Estimated by a model fitted to DFT

Q: What does estimated r²SCAN+rVV10 give for the Pnma Ni2Si(001)/Imma BaAg2(121) interface?
A: The work of separation (WoS) is 2.13 J m⁻².

Task: estimate the estimated r²SCAN+rVV10 result for the Pm-3m VTc(111)/Im-3m Mo(110) interface.
Answer: work of separation (WoS) 4.95 J m⁻²